Estimated by a model fitted to DFT

We ran surrogate r2SCAN on interstitial Br atoms carrying total charge -1 in zinc-blende AlAs and found that its migration energy is 1.13 eV.

We ran ML-predicted HSE06 on the Cl_O-Nb_Zr pair in monoclinic ZrO2 (P21/c) (remark: shallow levels aren't counted) and found that its 0/-1 charge-state transition energy above the VBM is 4.93 eV.

We ran estimated HSE06 on carbon substituting for germanium next to a chlorine atom at an interstitial site in hexagonal GeO2 and found that its binding energy (positive if they attract) (between neutral defects) is 1.41 eV.

When a single Fe atom replacing Hf as a nearest neighbour of the Fe_i defect in monoclinic HfO2 is calculated with ML-predicted HSE06, the binding energy (positive if they attract) (between neutral defects) is 3.68 eV.

When a vanadium-on-Si substitution neighboring Be at an interstitial site in 4H-silicon carbide is calculated with estimated HSE06 hybrid DFT, the binding energy (positive if they attract) (vanadium_Si(0) + Be_i(+2) → vanadium_Si–Be_i(+2)) is 0.85 eV.

When K at an interstitial site with the N_i defect as its nearest neighbour in β-Ga2O3 is calculated with ML-HSE06, the binding energy for K_i(+1) + N_i(+1) → K_i–N_i(+2) is -0.1 eV.

We ran surrogate HSE06 on Mg substituting for Si and an extra Mn atom between lattice sites side by side in silicon and found that its binding energy (positive if they attract) (Fermi level at the valence band's top) is 1.66 eV.

When a complex of calcium replacing a boron atom and a fluorine atom at an interstitial site in h-BN (P63/mmc) is calculated with estimated HSE06, the neutral complex dissociation energy is 3.38 eV.

We ran estimated HSE06 on the Ca_In-O_i complex in c-In2O3 (remark: shallow levels aren't counted) and found that its depth of the +2/+1 level below the CBM is 2.42 eV.

When I on O's site next to Si on La's site in hexagonal La2O3 is calculated with ML-predicted HSE06 (remark: shallow levels aren't counted), the 0/-2 thermodynamic level (from VBM) is 4.8 eV.

When Zn_Pt with a neighbouring V_Pt in Pt (Fm-3m) (fcc) is calculated with surrogate r2SCAN, the kinetic barrier to long-range diffusion is 1.31 eV.

We ran ML-predicted HSE06 on Ag on Al's site next to Nb on Al's site in θ-Al2O3 and found that its binding energy (positive if they attract) (Ag_Al(-2) + Nb_Al(+1) → Ag_Al–Nb_Al(-1)) is 1.25 eV.

We ran surrogate HSE06 on one Cd atom in place of a host Zr atom paired with Si on the Zr sublattice at nearest-neighbour distance in zircon-type ZrSiO4 and found that its energy lowering upon pairing, Cd_Zr(0) + Si_Zr(0) → Cd_Zr–Si_Zr(0) is 0.77 eV.

When the Cr_i-Ni_i pair in Cu2O (Pn-3m) is calculated with ML-estimated HSE06, the charge-neutral pair binding energy is 0.34 eV.

We ran surrogate HSE06 on the 1NN complex of K on the Si sublattice with one Cd atom in place of a host Si atom in α-quartz SiO2 and found that its defect-pair binding energy for Cd_Si(-2) + K_Si(-1) → Cd_Si–K_Si(-3) is 0.04 eV.

We ran ML-predicted HSE06 on a complex of S substituting for C and interstitial Na in C (Fd-3m) and found that its binding energy (positive if they attract) (S_C(0) + Na_i(+1) → S_C–Na_i(+1)) is 0.91 eV.

When a complex of Sb in place of one Ga atom and a Mn interstitial in wurtzite GaN is calculated with estimated HSE06 (remark: shallow levels aren't counted), the transition level below conduction band (+4/+3) is 2.4 eV.

When a nearest-neighbor pair of a La_Zr substitution and gallium in place of one hafnium atom in Hf0.5Zr0.5O2 in hafnia's polar orthorhombic form, with Hf and Zr in alternate (001) planes is calculated with surrogate HSE06, the fixed-charge binding energy (q = +1) is 1.31 eV.

We ran ML-HSE06 on the N-on-Sb substitution directly beside Cu at a site normally held by Ga in cubic GaSb and found that its binding energy (positive if they attract) (Cu_Ga(-2) + N_Sb(0) → Cu_Ga–N_Sb(-2)) is 0.24 eV.

When a complex of selenium at an arsenic site and interstitial chlorine in cubic GaAs is calculated with ML-HSE06, the binding energy for E_F pinned at the conduction band's bottom is 0.6 eV.

We ran surrogate r2SCAN on diffusing W interstitials in the +6 charge state in garnet Y3Al5O12 and found that its diffusion barrier is 1.97 eV.

We ran estimated HSE06 on Nb replacing an Y atom next to Zn at an Y site in bixbyite Y2O3 (remark: shallow levels aren't counted) and found that its location of ε(+2/+1) above the valence band edge is 0.63 eV.

We ran ML-HSE06 on interstitial Fe and substitutional Al on the Mg site side by side in rock-salt MgO (remark: shallow levels aren't counted) and found that its transition level below conduction band (+4/+3) is 5.6 eV.

When aluminum at a cerium site paired with a Mn_i interstitial in fluorite CeO2 is calculated with estimated HSE06 (remark: shallow levels aren't counted), the transition level above valence band (+1/0) is 2.49 eV.